A fitted model's guesses for real and hypothetical materials (not calculations).

[ML-DD-RSH-CAM with spin-orbit coupling] ordered AcMo0.5W0.5N3 [C2, no. 5]: estimated bandgap = 2.54 eV
[ML-HSE06] Bi5La3O8At4Cl4 [Cmm2, no. 35]: estimated bandgap = 2.17 eV
[ML-HSE06] Lu2Nb6Te16Mo3Pb [P63/mmc, no. 194]: estimated bandgap = 0.81 eV
[ML-HSE06] Pt4InGe3Te4 [R3]: estimated bandgap = 0.00 eV
[ML-DD-RSH-CAM] Rb4Hf4SnO12 [P-3m1]: estimated bandgap = 6.62 eV
[ML-HSE06] Mg11Ga6Si3O26 [C2]: estimated bandgap = 5.39 eV
[ML-HSE06] EuGd2O4Br [P4/mmm]: estimated bandgap = 3.33 eV
[ML-HSE06] CdHgOF2 [Cmcm, no. 63]: estimated bandgap = 2.06 eV
[ML-HSE06] Zn2CuF6 [Pnnm, no. 58]: estimated bandgap = 4.62 eV
[ML-HSE06] NiSb4Te11 [P21/c, no. 14]: estimated bandgap = 0.03 eV
[ML-HSE06] BiSI [P-3m1]: estimated bandgap = 1.86 eV
[ML-HSE06] CeRbTeSe [R3m, no. 160]: estimated bandgap = 2.73 eV
[ML-HSE06] Cd3Mn7Fr2Br22 [Pm, no. 6]: estimated bandgap = 3.72 eV
[ML-HSE06] BiTaO4 [P-1]: estimated bandgap = 4.13 eV
[ML-HSE06] RbAcF4 [P4/mmm]: estimated bandgap = 8.29 eV
[ML-HSE06] SnInNaN2 [R3m, no. 160]: estimated bandgap = 1.67 eV